Surrogate-model predictions for known or invented materials

With ML-PBEsol, we obtain for La4Sc4TaGaSi2 [P6/mmm] a predicted electronic band gap of 0.00 eV.

Calculations on Mo2FeNiRhMn3 [Cmcm] with ML-r2SCAN yield a predicted electronic band gap of 0.00 eV.